Estimated by a model fitted to DFT

Task: estimate the ML-predicted r2SCAN+rVV10 result for an orthorhombic CaSnO3 (010)/InN (10-10) junction.
Answer: separation work 1.47 J/m^2

Task: estimate the ML-predicted r2SCAN+rVV10 result for Cmc21 Si2N2O(010) on R-3c NaNO3(0001).
Answer: separation work 1.31 J/m^2

Q: What does ML-predicted r2SCAN+rVV10 give for a NbPd3 (001)/HgCdTe2 (100) [zincblende (110)] junction (remark: this method failed a lab check: work of separation)?
A: The separation work is 2.14 J/m^2.

Q: What does ML-predicted r2SCAN+rVV10 give for Na (110) bonded to O-terminated PtCoO2 (0001) (remark: this method has passed no lab check, and failed one on pairs that react)?
A: The ideal work of separation (W_sep) is 3.35 J/m^2.

Task: estimate the ML-predicted r2SCAN+rVV10 result for a Ni (110)/ScTaO4 (010) junction (remark: this method failed a lab check: work of separation).
Answer: separation work 1.45 J/m^2

Q: What does ML-predicted r2SCAN+rVV10 give for Pt(111) on CaWO4(112) (scheelite structure) (remark: this method failed a lab check: a work of adhesion's change between two substrates)?
A: The ideal work of separation (W_sep) is 0.75 J/m^2.

Q: What does ML-predicted r2SCAN+rVV10 give for Pm-3m LuPd(100) on Pm-3m ZrRh3(110)?
A: The separation work is 4.72 J/m^2.

Q: What does ML-predicted r2SCAN+rVV10 give for an YPt2 (111)/LiTl (111) junction?
A: The separation work is 2.08 J/m^2.

Task: estimate the ML-predicted r2SCAN+rVV10 result for a CrB4 (101)/TbMg (100) junction.
Answer: separation work 3.71 J/m^2

Q: What does ML-predicted r2SCAN+rVV10 give for TiAl(101) on NbN(110) (rock salt structure) (remark: this method has passed no lab check, and failed one on pairs that react)?
A: The ideal work of separation (W_sep) is 3.58 J/m^2.

Task: estimate the ML-predicted r2SCAN+rVV10 result for P63/mmc Ti2GaC(10-10) on Pm-3m MgPd(110).
Answer: separation work 2 J/m^2

Task: estimate the ML-predicted r2SCAN+rVV10 result for Fd-3m SrPd2(100) on I-42d CuInTe2(001) (remark: this method failed a lab check: work of separation).
Answer: separation work 2.1 J/m^2

Task: estimate the ML-predicted r2SCAN+rVV10 result for F-43m HfPdSn(100) on R-3m NaScO2(10-14).
Answer: separation work 0.76 J/m^2

Task: estimate the ML-predicted r2SCAN+rVV10 result for an Ir (100)/Ni3Si (110) junction.
Answer: separation work 4.99 J/m^2

Task: estimate the ML-predicted r2SCAN+rVV10 result for a HfTe3 (001)/Fe3Si (100) junction.
Answer: separation work 2.16 J/m^2

Q: What does ML-predicted r2SCAN+rVV10 give for an YH2 (110)/NdHg (100) junction?
A: The separation work is 1.91 J/m^2.

Task: estimate the ML-predicted r2SCAN+rVV10 result for Im-3m Mo(110) on F-43m ZrCoBi(110) (remark: this method failed a lab check: work of separation).
Answer: separation work 3.93 J/m^2

Q: What does ML-predicted r2SCAN+rVV10 give for P-6m2 MoP(10-10) on R-3m RbNdSe2(0001) (remark: this method failed a lab check: work of separation)?
A: The separation work is 0.45 J/m^2.

Task: estimate the ML-predicted r2SCAN+rVV10 result for I41/amd Sn(100) on Fm-3m YN(100) (remark: this method failed a lab check: work of separation).
Answer: separation work 0.94 J/m^2

Q: What does ML-predicted r2SCAN+rVV10 give for P4/nmm LaOF(100) on R-3m NaScO2(10-14)?
A: The separation work is 0.69 J/m^2.

Task: estimate the ML-predicted r2SCAN+rVV10 result for a BeSe (110)/KNO3 (11-20) junction.
Answer: separation work 0.49 J/m^2

Task: estimate the ML-predicted r2SCAN+rVV10 result for a Pr (0001)/GaPO4 (0001) junction (remark: this method failed a lab check: work of separation).
Answer: separation work 2.93 J/m^2

Task: estimate the ML-predicted r2SCAN+rVV10 result for Pm-3m TmMg(110) on Im-3m K(110).
Answer: separation work 0.7 J/m^2

Task: estimate the ML-predicted r2SCAN+rVV10 result for a BaNb4O6 (001)/cubic CuI (100) junction (remark: this method failed a lab check: work of separation).
Answer: separation work 0.85 J/m^2